To the reader: each result here is what a machine-learned model estimates the named functional would give, not a calculation or measurement. Some random noise has been added.

In the case of the aluminum-sodium pair (Al$_{i}$–Na$_{B}$) in c-boron nitride, the pair binding energy (neutral defects, positive if bound) from ML-predicted HSE06 hybrid DFT is 7.53 eV.
If ML-predicted HSE06 hybrid DFT is used for a Sb–Mg defect pair (Sb_S–Mg_Zn) in zinc blende ZnS, the resulting complex binding energy (neutral pair from neutral constituents, isolated defects minus complex) is about 0.0 eV.
For the pair binding energy (positive = bound) for neutral pair from neutral constituents of a defect pair of fluorine incorporated on the arsenic sublattice and the chromium interstitial (F(As)–Crᵢ) in zinc blende AlAs, ML-predicted HSE06 hybrid DFT yields about 2.1 eV.
Q: What is the ML-predicted HSE06 hybrid DFT binding energy (positive if they attract) (between neutral defects) for interstitial H complexed with interstitial Co in corundum (Al$_{2}$O$_{3}$)? A: 0.9 eV.
Method: ML-predicted HSE06 hybrid DFT; property: binding energy Eb (positive if bound) for neutral defects; structure: Si on In's site next to interstitial Na in zinc-blende InP (F-43m); value: -0.1 eV.
In ML-predicted HSE06 hybrid DFT, the pair binding energy (neutral pair from neutral constituents, isolated defects minus complex) associated with an Al–Ru defect pair (Al_i–Ru_Zn) in zinc-blende ZnS is 3.5 eV.
ML-predicted HSE06 hybrid DFT predicts the pair binding energy (neutral pair from neutral constituents, positive means attraction) for a N(i)-Co(i) pair in beta-gallium(III) oxide to be about 4.1 eV.
ML-predicted HSE06 hybrid DFT puts the Eb for neutral defects (positive means attraction) for Li on Si's site next to Mg on Si's site in 3C-SiC (F-43m) at about 0.2 eV.
In the case of Ca replacing La next to a Ni interstitial defect in hexagonal La2O3, the complex binding energy (positive means attraction) for neutral defects from ML-predicted HSE06 hybrid DFT is 4.4 eV.
Note on the Ru_Ti–As_O pair in tetragonal SrTiO3: E_bind (isolated defects minus complex) for neutral defects with ML-predicted HSE06 hybrid DFT is 1.7 eV.
The ML-predicted HSE06 hybrid DFT value of the binding energy (positive if they attract) (between neutral defects) for the vacancy–beryllium complex (v_Zr–Be_Si) in ZrSiO₄ (zirconium(IV) silicate) (I4₁/amd) is 0.1 eV.
For the palladium-platinum pair (Pd_C–Pt_C) in diamond (carbon), the ML-predicted HSE06 hybrid DFT binding energy (positive if they attract) (between neutral defects) is -0.49 eV.
ML-predicted HSE06 hybrid DFT | a defect pair of a Li interstitial defect and Ge-site Ag in tetragonal GeO₂ | Eb (positive if bound) for neutral pair from neutral constituents | 3.1 eV
Next is Cd on Ce's site next to Na on Ce's site in ceria (CeO2) (Fm-3m), where ML-predicted HSE06 hybrid DFT puts the pair binding energy (energy cost of separating the pair) for neutral defects at 0.3 eV.
When the Li–Pd complex (Li_i–Pd_N) in sinoite (Si2N2O) is treated with ML-predicted HSE06 hybrid DFT, the pair binding energy (neutral pair from neutral constituents, energy released on pairing) is 4.2 eV.
